Estimates, from a fitted model

# ML-estimated volume per atom [Å³]; ML-estimated Debye characteristic temperature [kelvin]; ML-estimated room-temperature thermal conductivity [W/(m K)]
F6H4Br5Mo2Se4 = 20.2 153 0.96
LiCuH6Mo6O4 = 9.25 457 15.8
Sr2LaMg3S7 = 22.6 336 1.28
Mg1.14Mn0.86GeO4 (Pnma, #62) = 11.50 537 3.51
TbBa2OsO6 = 14.71 396 3.06
Ca2As = 27.0 319 2.51
Ag6BrF3Mo2O7 = 15.18 173 0.55
Cs2AlFeCl8 = 30.1 157 0.95
Al4Au2Na = 18.31 294 31.3
F12H20Cl8N2Ni3O2 = 11.69 296 1.26
Sr2NiO2Br2 = 19.52 249 2.50
LiPr(CO3)2 = 11.13 440 2.03
Gd5P3 (P4/ncc, #130) = 24.7 253 2.62
LaBiO = 24.5 200 9.6
Ca3.19Er0.81Bi3 = 31.2 193 1.17
BiCs12Ge5 = 45.6 106 0.398
TeC2Br3F4 = 22.6 139 1.21
Li3CuBi2 = 19.77 210 22.0
Hf2FeGe4 = 16.42 330 5.4
MnK2As2S5 = 25.6 212 1.28
TeZn3H6C6N9F7 = 12.18 266 1.36
Ba3Mn5In2O11 = 14.14 358 2.62
In3Bi5Cl12 = 29.5 138 0.55
K4MoO5 (P-1, #2) = 17.91 281 1.49
ZnHgS2 = 22.2 224 1.43
As2CeH2O6 = 13.51 314 2.15
H6Li2N6P = 8.85 441 1.84
Sm3S4O12F = 14.64 338 1.38
Fm-3m Yb3VO7 = 12.51 404 2.16
Cs9Mo3Se22 = 34.3 124 0.60
Ba2AlGaTe5 (Cmc2_1, #36) = 34.5 172 0.66
Sr2InRuO6 = 13.12 412 2.80